Values estimated by a neural network for known or invented materials:

* Ag7S3F (Cm): ML-HSE06 predicted bandgap 0.81 eV
* KTaBr3Cl3 (R3m): ML-HSE06 predicted bandgap 2.96 eV
* RuI3F (Cmcm): ML-HSE06 predicted bandgap 1.21 eV
* Cs2Tl3InCl6 (C2/m): ML-HSE06 predicted bandgap 3.18 eV
* RbK3In2Cl6 (C2/m): ML-HSE06 predicted bandgap 4.24 eV
* LiNbRhTl (F-43m): ML-HSE06 predicted bandgap 1.11 eV
* C12H7GaN2O2S (P-1): ML-HSE06 predicted bandgap 2.86 eV
* KCuPtS3 (P-31m): ML-HSE06 predicted bandgap 1.59 eV
* NaMg6(BF4)F12 (C2/m): ML-HSE06 predicted bandgap 9.04 eV
* ZnSe2 (P-421m): ML-HSE06 predicted bandgap 2.04 eV
* KLi7Ga6Si6Br2O24 (P21): ML-HSE06 predicted bandgap 5.29 eV
* K2In2Ga3F13 (P4/mmm): ML-GW (G0W0 from r2SCAN) predicted bandgap 6.38 eV
* Na4SrSb2 (R-3m): ML-HSE06 predicted bandgap 1.32 eV
* C8H18N2NiO2 (Pc): ML-HSE06 predicted bandgap 4.64 eV
* Y4Zr3N8 (P4132): ML-HSE06 predicted bandgap 1.58 eV
* Sc7YO12 (R-3): ML-HSE06 predicted bandgap 6.01 eV